- P-3m1 CaZn2As2 (0001) on a Pn-3m cuprous oxide (111) substrate: ML-r2SCAN+rVV10 (remark: this method failed a lab check) work of separation 1.28 J/m²
- Pt8Bi2Sb (platinum bismuth antimonide) (C2/m), (51-1)-oriented surface: an ML model of the study of adsorption in HSE06+D4 (starting from r2SCAN's structures) adsorption energy of OH by HSE06+D4 0.52 eV
- ZrPt2AuAl (P4mm): ML-DFT (r2SCAN) phonon-limited resistivity at 300 K 12.5 μΩ cm
- RhTe2 (rhodium telluride) (C2/m), (20-1)-oriented surface: ML-DFT (r2SCAN) surface energy 0.43 J/m2
- Li3DyCu3AgP10 (P2/m), (021) surface: ML-DFT (r2SCAN) (remark: 4f levels left out) ionization energy 4.29 eV
- monolayer WSi2N4 on PdBi2: ML-r2SCAN+rVV10 with HSE06 band edges (remark: this method failed a lab check) electron barrier 0.69 eV
- AgCrP2S6(100) surface (P2/c), from the bulk band edges: ML-r2SCAN+rVV10 ionization energy 6.07 eV
- CsRbK2OCl2(102) surface (I4mm): ML-r2SCAN+rVV10 surface energy 0.29 J/m2